Cs2GeF6(110) deposited on YPO4(100) by ML-r²SCAN+rVV10 (remark: this method failed a lab check) -> ideal work of separation (W_sep) 0.6 J/m2
Sr2NiZn7 (P-4m2), (001) surface by ML-r2SCAN meta-GGA -> r2SCAN-calculated carbon adsorption energy ΔE_C 3.2 eV
Ba4Au2AsBi (P2/m, no. 10) by ML-r²SCAN+rVV10 (remark: without LO-TO splitting) -> top zone-centre optical mode 129 1/cm
TlBiTe2 (Fd-3m), (100) surface by ML-RPBE -> carbon adsorption energy calculated with the RPBE functional 4.8 eV
Ta2Ti10Nb3Ir5Rh8 (Pmc2_1, no. 26) by ML-r2SCAN meta-GGA -> ωp 2.8 eV
C2/m BaBiO3(10-1) on I41/amd LuPO4(100) by ML-r²SCAN+rVV10 with HSE06 band edges -> valence band offset Ev(BaBiO3) − Ev(LuPO4) 2.4 eV
In12Ga11Ge2P23 (Pm) by ML-r²SCANh -> heat of formation -0.4 eV atom⁻¹
monolayer HfSe2 on Sn(101) by ML-r²SCAN+rVV10 -> unrelaxed work of adhesion 0.4 J/m2
CuMg2Te3 (Imm2, no. 44) by ML-r2SCAN meta-GGA -> bulk modulus B0 43 GPa
La3Zr2 (R-3m) by ML-r2SCAN meta-GGA -> ωp 3.5 eV
CrVO3 (R-3) by ML-HSE06 hybrid DFT -> high-frequency dielectric constant 5.5
interface between La(111) and Sr-ended orthorhombic perovskite-structured SrHfO3(010) by ML-r²SCAN+rVV10 with HSE06 band edges -> electron injection barrier 1.1 eV
La2WO6 (P2_12_12_1, no. 19), W-on-La antisite (W_La), in the growth that favours it most by ML-r²SCAN with HSE06 band edges (remark: further charges may be stable) -> formation energy for EF in the middle of the band gap -0.5 eV
In0.125Al0.8125Ga0.0625Sb/In0.5Al0.4375Ga0.0625As0.875Sb0.125 heterojunction on InP(110) by ML-HSE06 + SOC (remark: this method failed a lab check) -> valence band offset Ev(In0.125Al0.8125Ga0.0625Sb) − Ev(In0.5Al0.4375Ga0.0625As0.875Sb0.125) 0.7 eV
Sr3Tm2Ge3O12 (Ia-3d, no. 230) by ML-r2SCAN meta-GGA -> average electron effective mass 0.4 m₀
RbGe3As3 (Pnma), Te on As's site, in the growth that favours it most by ML-r²SCAN+rVV10 with HSE06 band edges (remark: further charges may be stable) -> formation energy for EF in the middle of the band gap 1.1 eV
SrZrxHf1−xO3 (x = 0.75)/SrSnO3 heterojunction on Ca0.5Pb0.5HfO3(001) by an ML model of a dielectric-dependent hybrid + SOC (remark: this method failed a lab check) -> conduction band offset Ec(SrSnO3) − Ec(SrZr0.75Hf0.25O3) -1.9 eV
La6NiGe2S14 (P3, no. 143) by ML-r2SCAN meta-GGA -> estimated band gap 1.6 eV
monolayer MoSi2N4 on Fe(110) by ML-r²SCAN+rVV10 -> unrelaxed work of adhesion 0.4 J/m2
4H SiC(10-10) deposited on NiBr2(0001) by ML-r²SCAN+rVV10 (remark: this method failed a lab check) -> ideal work of separation (W_sep) 0.3 J/m2
amorphous Ti84Ta16 oxide by ML-r2SCAN meta-GGA (remark: a learned potential made the glass) -> zero-frequency dielectric constant 30
NdZrTaO6 (Pna2_1, no. 33) by ML-r²SCANh (remark: without LO-TO splitting) -> top zone-centre optical mode 845 1/cm
Sr8PtN4 (R-3m, no. 166) by ML-r²SCAN+rVV10 -> heat of formation -0.7 eV atom⁻¹
Mn3Rh4Ga (I4/mmm) by ML-r2SCAN meta-GGA -> ωp 3.6 eV